According to ML-r²SCAN+rVV10, amorphous Si67B29Zr4 oxynitride with 64% N (remark: a learned potential made the glass) has a mass density of 2.76 g/cm³. According to ML-r²SCAN+rVV10, a-Hf₃₀.₇Y₈.₂O₃₆.₁N₂₅.₁ (remark: a learned potential made the glass) has a mass density of 8.93 g/cm³. According to ML-r²SCAN+rVV10, amorphous Si59Ti29Hf12 oxide (remark: a learned potential made the glass) has a mass density of 3.33 g/cm³. According to ML-r²SCAN+rVV10, amorphous Zr44Bi37Ti19 oxide (remark: a learned potential made the glass) has a mass density of 6.54 g/cm³. According to ML-r²SCAN+rVV10, melt-quenched amorphous tantalum phosphorus barium oxynitride (Ta₀.₈P₀.₁₄Ba₀.₀₆O₀.₇₄₂N₁.₁₁₂) (remark: a learned potential made the glass) has a mass density of 8.05 g/cm³. At the ML-r²SCAN+rVV10 level, a-Al₂₀.₃Si₂₀.₃O₃₅.₆N₂₃.₇ (remark: a learned potential made the glass) shows a mass density of 2.94 g/cm³. At the ML-r²SCAN+rVV10 level, a-Zr₂₀.₄La₇.₆W₄.₉O₆₇.₁ (remark: a learned potential made the glass) shows a mass density of 5.94 g/cm³. At the ML-r²SCAN+rVV10 level, a-La₂₆.₄Zr₆.₂Al₆.₂O₆₁.₂ (remark: a learned potential made the glass) shows a mass density of 5.77 g/cm³.